Machine-learning estimates, not calculations

* PtAs2 (100)/CsCl (110) interface: estimated r2SCAN+rVV10 work of separation 0.3 J/m²
* Au (110)/Sc5Si3 (0001) interface: estimated r2SCAN+rVV10 work of separation 4 J/m²
* MnPt (101)/Re (0001) interface: estimated r2SCAN+rVV10 work of separation 4.6 J/m²
* Ti3AlN (100)/K2Te (110) interface: estimated r2SCAN+rVV10 (remark: this method failed a lab check: work of separation) work of separation 0.8 J/m²
* Im-3m Li(100) on I-42d CaGeN2(001): estimated r2SCAN+rVV10 (remark: this method failed a lab check: work of separation) work of separation 2 J/m²
* RuAl (110)/cubic CdS (100) interface: estimated r2SCAN+rVV10 (remark: this method failed a lab check: work of separation) work of separation 2.2 J/m²
* Al (111)–Sn-terminated Zr2SnC (0001) (211 MAX type) interface: estimated r2SCAN+rVV10 (remark: this method has passed no lab check, and failed one on pairs that react) work of separation 1.8 J/m²
* Pm-3m PrHg(110) on C2/c YNbO4(010): estimated r2SCAN+rVV10 (remark: this method failed a lab check: work of separation) work of separation 1 J/m²
* Fm-3m Cu(100) on R-3m Ba2PCl(10-14): estimated r2SCAN+rVV10 (remark: this method failed a lab check: work of separation) work of separation 1.3 J/m²
* Zn (0001)/YAlO3 (110) interface: estimated r2SCAN+rVV10 (remark: this method failed a lab check: work of separation) work of separation 0.8 J/m²
* Y4C5 (010)/LaGa2 (0001) interface: estimated r2SCAN+rVV10 work of separation 2.6 J/m²
* SrGa4 (103)/ZrSiO4 (100) interface: estimated r2SCAN+rVV10 (remark: this method failed a lab check: work of separation) work of separation 0.7 J/m²